Machine-learning estimates, not calculations

Within ML-predicted r²SCAN+rVV10, SrMg2Bi2(0001) (P-3m1) on CaO(100) (Fm-3m) is found to have a work of interfacial separation of 0.8 J m-2.
P-6m2 MoC(10-10) on Fm-3m PbS(100) was studied in ML-predicted r²SCAN+rVV10 (remark: this method failed a lab check: work of separation), where its work of interfacial separation equals 1.2 J m-2.
Within ML-predicted r²SCAN+rVV10, V(111) (Im-3m) on LaCu2(10-11) (P6/mmm) is found to have a work of interfacial separation of 3 J m-2.
BeS(110) (F-43m) on BaTe2(112) (I4/mcm) was studied in ML-predicted r²SCAN+rVV10, where its work of interfacial separation equals 0.5 J m-2.
Zr2InN(0001) (P6_3/mmc) on In(101) (I4/mmm) was studied in ML-predicted r²SCAN+rVV10, where its work of interfacial separation equals 3.2 J m-2.
Within ML-predicted r²SCAN+rVV10, KLaO2(10-14) (R-3m) on CuInS2(110) (I-42d) is found to have a work of interfacial separation of 0.7 J m-2.